Estimates, from a fitted model

# ML-estimated bulk modulus B [GPa]; ML-estimated volume per atom [Å³ per atom]; ML-estimated Young's modulus E [GPa]; ML-estimated rigidity modulus [GPa]
B2 Ni1 | 241 7.7 294 115
Fe₀.₉₀₂₄Al₀.₀₃₇₆O | 165 10.1 140 51
TiC₀.₉B₀.₁ | 234 10.5 438 184
Cl1 Cu1 F1 | 28.4 16.5 40.3 15.3
H2 Ni1 O5 Se1 | 54 10.3 76 29.8
Br3 Ca1 Sb1 | 19.1 33 21.2 8.2
Sr₀.₆Ca₀.₄MnO₃ | 167 11.0 233 98
Mo1 Te1 Zn1 | 58 20 89 35.4
Nb2 O9 Pb4 | 41.5 16.8 55 21.4
cubic Be₀.₃₈Hg₀.₆₂Te (F4̄3m) | 48.1 28 49.8 19.5
FeSb | 84 17.7 144 57
Ce1 O4 Sn1 | 186 12.9 204 75
Cr1 O2 Tl1 | 116 13.3 128 51
I2 Pd2 S1 | 25.7 28 27.1 10.1
Be4 H2 O9 Zr2 | 131 9.0 213 82
Dy2 O7 Zr2 | 169 13.1 232 92